Estimated by a model fitted to DFT

Within ML-estimated r2SCAN+rVV10, the C40-structured NbSi2(11−21)–Sc(0001) interface (remark: this method has passed no lab check, and failed one on pairs that react) is found to have a work of separation of 3.79 J/m².

Within ML-estimated r2SCAN+rVV10, Fd-3m LaPt2(100) on Pnnm NiSb2(010) is found to have a work of separation of 2.25 J/m².

the Y2C(10-14)/KI(110) interface was studied in ML-estimated r2SCAN+rVV10 (remark: this method failed a lab check: work of separation), where its work of separation equals 0.35 J/m².

CuPd(110) on MoSi2(001) (molybdenum disilicide structure) was studied in ML-estimated r2SCAN+rVV10 (remark: this method has passed no lab check, and failed one on pairs that react), where its work of separation equals 4.01 J/m².

the ThP(100)/YCuO2(11-20) interface was studied in ML-estimated r2SCAN+rVV10 (remark: this method failed a lab check: work of separation), where its work of separation equals 1.68 J/m².

the ZrNi3(10-10)/WTe2(001) interface was studied in ML-estimated r2SCAN+rVV10, where its work of separation equals 1.43 J/m².

Within ML-estimated r2SCAN+rVV10, the sinoite-structured Si2N2O(010)–RuAl(110) interface (remark: this method failed its lab check) is found to have a work of separation of 2.3 J/m².

Within ML-estimated r2SCAN+rVV10, P42/mnm TaO2(110) on Pnma SrZnO2(001) (remark: this method failed a lab check: work of separation) is found to have a work of separation of 1.91 J/m².